Machine-learning estimates for real and hypothetical materials:

1. Rb₇CNCl₆ [Cm]: ML-DFT-r2SCAN formation enthalpy -1.80 eV/atom